amorphous SiO2/HfO2 with an oxide layer of 75% V and 25% Gd by ML-DFT (r2SCAN) (remark: a learned potential made the glass; this method failed a lab check; the HfO2 is largely crystalline) -> threshold-voltage change (ΔV_TH) -0.240 V
non-crystalline InGeP (atomic ratio In:Ge:P = 10:45:45) by ML-r2SCAN+rVV10 (remark: a learned potential made the glass) -> formation energy -0.05 eV per atom
a-SiO2/a-HfO2 (oxide layer: 75% Te + 25% Mg) by ML-DFT (r2SCAN) (remark: a learned potential made the glass; this method failed a lab check; the HfO2 is largely crystalline) -> threshold-voltage change (ΔV_TH) -0.727 V
tetragonal Cs7O2I2Cl [I4/mmm] by ML-hybrid DFT (HSE06) -> estimated band gap E_g 2.02 eV